# Learned estimates of DFT results (not calculations)

At the ML-r²SCAN+rVV10 with HSE06 band edges level, monolayer InSe on NiSi2(110) (remark: this method failed a lab check) shows an electron injection barrier of 0.52 eV.

At the ML-r²SCAN+rVV10 with HSE06 band edges level, ML MoS2 on a PtTe electrode (remark: this method failed a lab check) shows an electron injection barrier of 0.74 eV.

According to ML-r²SCAN+rVV10 with HSE06 band edges, ML MoSe2 on a PdTe2 electrode (remark: this method failed a lab check) has an electron injection barrier of 0.92 eV.

According to ML-r²SCAN+rVV10 with HSE06 band edges, ML GeS on a Cu(111) electrode (remark: this method failed a lab check) has an electron injection barrier of 0.99 eV.

At the ML-r²SCAN+rVV10 with HSE06 band edges level, ML GaSe on a NbS2 electrode (remark: this method failed a lab check) shows an electron injection barrier of 2.46 eV.

According to ML-r²SCAN+rVV10 with HSE06 band edges, ML PdS2 on a ZrN(100) electrode (remark: this method failed a lab check) has an electron injection barrier of 0.86 eV.

According to ML-r²SCAN+rVV10 with HSE06 band edges, ML MoSi2N4 on a ZrSiS electrode (remark: this method failed a lab check) has an electron injection barrier of 1.26 eV.

At the ML-r²SCAN+rVV10 with HSE06 band edges level, ML GaSe on a ZrSiSe electrode (remark: this method failed a lab check) shows an electron injection barrier of 1.60 eV.